Note: every value here is a machine-learned estimate of the named method's result; none was calculated or measured. Some random noise has been added.

For the Pt(111)/TiSi-ended Mn5Si3-type Ti5Si3(0001) interface after the addition of 1.3e15 atoms/cm² of F (remark: this method has passed no lab check, and failed one on pairs that react), ML-r2SCAN+rVV10 gives the work of separation (relaxed, with the impurity staying on whichever surface gives the lower energy) as 0.4 J/m2.
Applied to N at an interstitial site in the first coordination shell of interstitial Ni in Ge (Fd-3m), ML-HSE06 gives the pair binding energy (neutral charge states, negative if unbound) as about 1.7 eV.
The energy of segregation (dopant at the optimal interface site minus dopant in the semiconductor) obtained with ML-r2SCAN for substitutional Sn on the Si site at the buried interface of ScGa3-covered Si(110) (remark: an idealized interface) is about -0.42 eV.
Question: For CuPd(110) bonded to rhombohedral perovskite-type LaAlO3(10-14) with an amount of Mg equivalent to 1/3 ML in between (remark: this method failed a lab check: a work of adhesion's change between two substrates), what is the relaxed film-substrate work of separation in ML-r2SCAN+rVV10? Answer: 1.58 J/m².
The ML-HSE06 number for the pair binding energy of a complex of a vacancy on the La sublattice and Cr on the Al sublattice at nearest-neighbour separation in LaAlO3 (R-3c) (remark: all defects neutral) is 1.1 eV.
The relaxed adhesion energy (work per area to split the interface, minimized over which surface keeps the impurity) that ML-r2SCAN assigns to Cu(001)/W5Si3(101) (W5Si3 structure) with S at a dose of 1.9e14 cm^-2 between film and substrate (remark: not checked against measurements) is about 2.1 J/m².
